We used a machine-learned model to estimate what the named method would give for every value below; these are not calculations or measurements. Some random noise has been added.

The relaxed separation work (lower of the values for leaving the impurity on the film or on the substrate) obtained with ML-r²SCAN+rVV10 for V(110) in contact with Hf-ended SrHfO3(101) (orthorhombic perovskite type) across an interface containing F at an areal density of 12.8 nm^-2 (remark: this method failed a lab check: a work of adhesion's change between two substrates) is about 1.1 J/m^2.
Property: total binding energy; system: a vacant site bordered by one Te and two Mg in substitutional positions in diamond cubic Si (remark: all defects neutral); ML-HSE06 value: about 6.67 eV.
For a system consisting of Pb(111) on Nb-ended NbB2(0001) (aluminium diboride type) with 12.0 atoms of O per square nanometre where the two meet (remark: this method has passed no lab check, and failed one on pairs that react), the ML-r²SCAN+rVV10 impurity-modified work of separation is about 0.6 J/m^2.
In this work, the work of adhesion (energy per area to part the interface into relaxed surfaces, leaving the impurity where the energy is lower) for Sb(0001)/SrF2(111) (fluorite type) with 1.1e15 atoms/cm² of C between film and substrate (remark: this method failed a lab check: a work of adhesion's change between two substrates) at the ML-r²SCAN+rVV10 level is about 0.39 J/m^2.
Our ML-HSE06 estimate of the E_b (positive = bound) for neutral pair from neutral constituents for the B_i–Zn_Sn center in cassiterite (tin dioxide) is 4.55 eV.
Based on ML-HSE06, the pair binding energy for neutral pair from neutral constituents (energy released on pairing) for Li on In's site next to interstitial Na in InGaZnO4 (P2/m, an ordered alloy) is estimated at 4.55 eV.
According to ML-HSE06, the attachment energy (one extra neutral interstitial joining a neutral cluster, positive if bound) for interstitial vanadium held at a complex of one vacancy and two Sb on adjoining lattice sites in Si-I equals about 2.5 eV.
ML-HSE06 predicts the Eb (energy released on pairing) for neutral pair from neutral constituents for the Si_Hf–C_O complex in m-hafnia to be 1.86 eV.
ML-HSE06 puts the binding energy (isolated defects minus complex) for neutral defects for Fe on Ge's site next to Ru on Ge's site in diamond-cubic Ge (Fd-3m) at about 0.88 eV.
The value we adopt for the ML-HSE06 complex binding energy (energy cost of separating the pair) for neutral pair from neutral constituents of Pt on Ge's site next to Ta on Ge's site in zinc-blende SiGe (F-43m, an ordered alloy) is 1.27 eV.
If you need the binding energy E$_{b}$ (neutral pair from neutral constituents, positive = bound) for the W–Nb complex (W$_{La}$–Nb$_{i}$) in rhombohedral lanthanum aluminate, ML-HSE06 gives 5.8 eV.
ML-HSE06 predicts the complex binding energy (neutral pair from neutral constituents, positive if bound) for the lithium–zinc complex (Li_{i}–Zn_{i}) in cubic BAs to be 1.08 eV.
We report the ML-r2SCAN interfacial segregation energy for an interface between YGa6 and Si(001) containing Cr at an interstitial site (remark: an idealized interface) as -0.70 eV.
System: an O interstitial defect complexed with Si-site Y in zinc-blende Si0.5Ge0.5 (ordered alloy); functional: ML-HSE06; binding energy of the complex (neutral defects, positive if bound): 1.4 eV.
In this work, the pair binding energy (neutral charge states, negative if unbound) for the first-neighbour pair formed by In occupying one Te site and Nb occupying one Te site in 1L-MoTe2 at the ML-HSE06 level is 1.19 eV.
For interstitial B next to interstitial O in zinc-blende ZnSe (F-43m), the complex binding energy (isolated defects minus complex) for neutral defects at the ML-HSE06 level of theory is 4.83 eV.
